Estimates, from a fitted model

Columns: ML-estimated enthalpy of formation from the elements [eV/atom]; ML-estimated total thermal conductivity [W/(m K)]; ML-estimated volume per atom [Å³]; ML-estimated characteristic Debye temperature [K]; ML-estimated melting point [K]
Gd₃ReS₇ is -1.73 1.36 21 278 1700
Si6Cl4O2 (P21/c) is -1.10 3.66 23 283 740
Pb₃BrF₅ is -2.14 0.64 18.3 174 900
CsNdF4 is -3.94 1.67 18.6 243 1200
MgCrH₂O₅ is -1.79 3.19 10.9 442 850
CuSn₂P is -0.13 24.6 21 256 730
NaIr2ClO2F10 is -1.54 1.02 14.7 194 460
KSe₃ is -0.56 0.98 29 171 610
lutetium tribromide (LuBr₃) is -2.12 1.48 33 136 1200
indium antimonate (InSbO₄) is -1.81 29.7 11.9 498 1900
Mg₅Cr₃Si₂O₁₈ is -2.50 3.33 12.1 539 1300
HfOCa₂ is -1.51 15.2 23 291 1600
Ba2GaSbO6 is -2.55 5.7 13.1 488 1900
Ge5Si4 is -0.04 66 21 453 1300
RbPb₃Cl₇ is -1.43 0.444 28 147 730
Ca₃CdO₄ is -2.81 7.1 13.6 530 2400
gallium(III) hydride (GaH₃) is 0.17 6.0 13.2 257 230
RbBrO2F2 (Pca21) is -1.15 0.68 18.6 182 460
Pd₂Au₃ is -0.10 176 16.0 210 1400
BeCo₃Pt₃F₂₀ is -1.94 2.42 12.3 293 860
K₂ZrI₆ is -1.37 0.58 41 116 900
Nb2Sb (Pnma) is -0.33 8.6 19.2 301 2000
Cs₀.₁Hf₀.₉Cu₀.₁Se₂ is -1.42 1.44 26 183 1700
ErAsO₄ is -2.72 9.2 12.8 440 1900